# Machine-learning estimates for possibly hypothetical materials (not first-principles results)

ML-r²SCAN+rVV10 with HSE06 band edges run on R3̄c IrF₃(011̄2)/Pbam Bi₂Al₄O₉(100) interface, fit 2 finished: valence offset (film less substrate) = 0.08 eV
ML-r²SCAN+rVV10 with HSE06 band edges run on P-3m1 Pr2O2S(01-11) on F-43m AlAs(110) (remark: 4f levels left out) finished: valence offset (film less substrate) = -1.62 eV
ML-r²SCAN+rVV10 with HSE06 band edges run on Pnma CaSnO₃(010)/Cmc2₁ Ag₂GeS₃(010) interface finished: valence offset (film less substrate) = -2.18 eV
ML-r²SCAN+rVV10 with HSE06 band edges run on Fm3̄m LiF(100)/C2/c NdNbO₄(110) interface (remark: 4f levels left out) finished: valence offset (film less substrate) = -3.11 eV
ML-r²SCAN+rVV10 with HSE06 band edges run on P42/mnm TiO2(100) on F-43m InP(110) finished: valence offset (film less substrate) = -2.31 eV
ML-r²SCAN+rVV10 with HSE06 band edges run on P3121 BeF2(10-11) on F-43m InP(110) finished: valence offset (film less substrate) = -6.26 eV
ML-r²SCAN+rVV10 with HSE06 band edges run on Pbca HfO2(010) on R-3m CuRhO2(01-12) finished: valence offset (film less substrate) = -2.35 eV
ML-r²SCAN+rVV10 with HSE06 band edges run on R3m GeTe(112̄0)/P6̄c2 BaTiSi₃O₉(0001) interface finished: valence offset (film less substrate) = 3.60 eV
ML-r²SCAN+rVV10 with HSE06 band edges run on R3̄m MgAl₂Se₄(0001)/I4/mmm BaO₂(001) interface finished: valence offset (film less substrate) = 0.36 eV
ML-r²SCAN+rVV10 with HSE06 band edges run on F-43m CdSe(110) on Fd-3m Ge(100), fit 4 finished: valence offset (film less substrate) = -1.42 eV
ML-r²SCAN+rVV10 with HSE06 band edges run on Fm3̄m Cs₂ZrCl₆(110)/Pnma SrSnO₃(001) interface finished: valence offset (film less substrate) = -0.90 eV
ML-r²SCAN+rVV10 with HSE06 band edges run on Pm3̄m KTaO₃(110)/Fm3̄m BaF₂(111) interface finished: valence offset (film less substrate) = 2.51 eV
ML-r²SCAN+rVV10 with HSE06 band edges run on R3̄ MgTiO₃(0001)/Fddd BaAu₂P₄(001) interface finished: valence offset (film less substrate) = -3.17 eV
ML-r²SCAN+rVV10 with HSE06 band edges run on Fm-3m K2PdCl6(100) on Pnnm InS(101) finished: valence offset (film less substrate) = -1.73 eV
ML-r²SCAN+rVV10 with HSE06 band edges run on P6₃/mmc WSe₂(0001)/R3̄m RbSmO₂(101̄4) interface (remark: 4f levels left out) finished: valence offset (film less substrate) = 0.16 eV
ML-r²SCAN+rVV10 with HSE06 band edges run on F-43m CdS(100) on F-43m SiGe(110), fit 2 finished: valence offset (film less substrate) = -1.56 eV
ML-r²SCAN+rVV10 with HSE06 band edges run on Pmc2₁ InGaN₂(100) [wurtzite (11-20)]/I4̄2m Zr₃GeO₈(001) interface finished: valence offset (film less substrate) = 2.08 eV
ML-r²SCAN+rVV10 with HSE06 band edges run on P42/mnm MgF2(110) on Ia-3 Lu2O3(100) finished: valence offset (film less substrate) = -3.72 eV
ML-r²SCAN+rVV10 with HSE06 band edges run on R3̄m Bi₂Se₃(0001)/Immm K₂PtS₂(001) interface finished: valence offset (film less substrate) = -0.76 eV
ML-r²SCAN+rVV10 with HSE06 band edges run on Fm3̄m Li₂O(111)/P3̄m1 HfS₂(0001) interface finished: valence offset (film less substrate) = 0.61 eV
ML-r²SCAN+rVV10 with HSE06 band edges run on Fm3̄m NaF(100)/P4̄3m Cu₃NbSe₄(100) interface finished: valence offset (film less substrate) = -3.73 eV
ML-r²SCAN+rVV10 with HSE06 band edges run on P3̄c1 Mg₄Ta₂O₉(0001)/Ia3̄ Y₂O₃(110) interface finished: valence offset (film less substrate) = -0.59 eV
ML-r²SCAN+rVV10 with HSE06 band edges run on F4̄3m AgI(110)/P6₃/m Zn₄Ta₂O₉(101̄0) interface finished: valence offset (film less substrate) = 1.74 eV
ML-r²SCAN+rVV10 with HSE06 band edges run on P3̄m1 MgCl₂(0001)/C2/c Y₂SiO₅(111̄) interface finished: valence offset (film less substrate) = -2.10 eV